Output of a DFT surrogate for materials that may not exist (not first-principles results):

| Crystal | Theory | Remark | Result |
|---|---|---|---|
| β-Al$_{1.25}$In$_{0.5}$Ga$_{0.25}$O$_3$/β-AlIn$_{0.5}$Ga$_{0.5}$O$_3$ interface on β-Al$_{0.5}$Ga$_{1.5}$O$_3$(010) | an ML model of a dielectric-dependent hybrid + SOC | this method failed a lab check | VBM of β-Al$_{1.25}$In$_{0.5}$Ga$_{0.25}$O$_3$ relative to β-AlIn$_{0.5}$Ga$_{0.5}$O$_3$ -0.1 eV |
| Sr$_{0.5}$Ca$_{0.5}$SnO$_3$/CaTi$_{0.75}$Ge$_{0.25}$O$_3$ interface on AgNbO$_3$(001) | an ML model of a dielectric-dependent hybrid + SOC | this method failed a lab check | VBM of Sr$_{0.5}$Ca$_{0.5}$SnO$_3$ relative to CaTi$_{0.75}$Ge$_{0.25}$O$_3$ -0.7 eV |